crystal  space group  case  functional  remark  result
K₂NiTe₂  No. 164  -  ML-DD-r2SCANH with spin-orbit coupling  -  predicted band gap Eg 1.67 eV
a-Si₀.₇₉₇C₀.₂₀₃:H (26 at.% H, ρ = 2.284 g/cm³)  -  -  ML-r2SCAN+rVV10  a learned potential made the glass  formation energy 0.18 eV atom⁻¹
MgCo₄P₁₂O₃₆  No. 1  -  ML-r2SCAN+U  -  incompressibility 54 GPa
Zr₅CSb₃  No. 193  (101̄0) face  an ML model of the study of adsorption in HSE06 (starting from r2SCAN+rVV10's structures)  -  HSE06 adsorption energy of O -2.21 eV
Sc₆GeS₄  No. 63  paired Sc-on-Ge and Ge-on-Sc antisites, charge: 0  ML-DFT (r2SCAN)  -  formation energy of a close antisite pair 4.33 eV
Ba₇SrAu₃  No. 156  (112̄0) face  ML-r2SCAN+rVV10  -  surface energy γ 0.39 J/m2
Bi15FeV16O64  I-4m2  -  ML-DFT (r2SCAN)  -  total (electronic + ionic) dielectric constant 40.9
Ag₂Bi₄Te₇  No. 166  -  ML-hybrid DFT (HSE06)  -  electronic contribution to the dielectric constant 23.5
a-Si₃₄.₅B₃.₈O₃₅.₈N₂₅.₉  -  -  ML-r2SCAN+rVV10  a learned potential made the glass  modulus of elasticity in tension 132 GPa
CuBi₂S₄  No. 227  (100) face  ML-RPBE  -  OH adsorption energy (RPBE) 0.80 eV
Y₂HfO₅  No. 12  -  ML-DFT (r2SCAN)  -  hole effective mass 2.76 m₀
amorphous La83Zn17 oxide  -  -  ML-r2SCAN+rVV10  a learned potential made the glass  modulus of elasticity in tension 77 GPa